Estimates, from a fitted model

# ML-estimated band gap [eV]; ML-estimated Debye temperature [kelvin]
Gd4Ga0.7In0.3SbS9, 2.25 265
ZnSi0.7Ge0.3P2, 1.99 449
Sr3In0.05Ga0.95P3, 1.34 299
K2Yb2Sb2S9, 1.65 201
KSrBa0.02C0.98O3F, 6.39 352
AgGd(PS3)2, 2.56 230
Cs2AgICl2, 3.74 117
YCd3As3, 0.57 237